# Estimates from a network trained on simulations for materials that may not exist

With ML-r²SCAN, we obtain for a-Al₂O₃ with an AuIr metal gate, interfacial oxygen 4.5 nm⁻² (remark: a learned potential made the glass; this method failed a lab check) an EWF of 6.12 eV. With ML-r²SCAN, we obtain for a-Al₂O₃ with a NbSc metal gate, interfacial oxygen 2 nm⁻² (remark: a learned potential made the glass; this method failed a lab check) an EWF of 3.48 eV.